VPt3 on CdS(10-10) was studied in ML-r²SCAN with HSE06 band edges (remark: this method failed a lab check), where its Schottky barrier height for electrons equals 0.26 eV.

monoclinic VMnGe2 in P2_1/c, #14 was studied in ML-r²SCAN+rVV10, where its estimated bandgap energy equals 0.00 eV.

orthorhombic AgHgSCl in Pmma, #51 was studied in ML-r²SCAN+rVV10, where its estimated bandgap energy equals 1.60 eV.

a film of Ta3Al on a-ZrO2, with 4.5 interfacial O atoms per nm² was studied in ML-r2SCAN (remark: a learned potential made the glass), where its unrelaxed interfacial separation energy per unit area equals 3.33 J/m2.

a scandium monosilicide (010) contact to magnesium niobate (010) was studied in ML-r²SCAN+rVV10 with HSE06 band edges (remark: this method failed a lab check), where its Schottky barrier height for electrons equals 0.67 eV.

Within ML-HSE06+SOC, the junction between AlPSb (Sb fraction 0.1875) and GaAs0.3125P0.4375Sb0.25, pseudomorphic on GaAs(001) (remark: this method failed a lab check) is found to have a conduction-band edge of GaAs0.3125P0.4375Sb0.25 above that of AlP0.8125Sb0.1875 of 0.50 eV.

a tungsten disilicide (110)/tetragonal barium titanate (100) junction, coincidence cell 3 was studied in ML-r²SCAN+rVV10 (remark: this method failed a lab check), where its work of separation equals 1.72 J/m2.

Within ML-r²SCAN+U, the (101) surface of NiBO3 in P212121 is found to have an E_surf of 1.04 J/m2.

A pair of Sn_Ti and Ti_Sn antisite defects in monoclinic Sn3TiO2(PO4)2 in P2_1/m, #11 (charge: 0) was studied in ML-r2SCAN, where its defect formation energy E_form of a closely spaced antisite pair equals 2.32 eV.

Within ML-r2SCAN, cubic OsCa in P2_13, #198 is found to have a room-temperature resistivity of 61 micro-ohm cm.

tetragonal CdIn2Hg5Te2Se5 in I4mm, #107 was studied in ML-HSE06, where its estimated bandgap energy equals 0.00 eV.

Within ML-r2SCAN, amorphous Si21.4Al11.6K4.5O62.5 (remark: a learned potential made the glass) is found to have a static relative permittivity εr of 5.25.

a film of La3Ti on a-SiO2 was studied in ML-r2SCAN (remark: a learned potential made the glass), where its unrelaxed interfacial separation energy per unit area equals 2.94 J/m2.

tetragonal Zr5AlSb2 in I4/mcm, #140 was studied in ML-r²SCAN+rVV10, where its estimated bandgap energy equals 0.00 eV.

Within ML-r2SCAN, orthorhombic V2SiSbPtRh2 in Pnma, #62 is found to have a free-carrier plasma frequency of 1.67 eV.

a tetragonal Na2Be5O6(102) slab in P-4m2, #115 (from the bulk band edges) was studied in ML-r2SCAN, where its ionization potential (IP) equals 5.27 eV.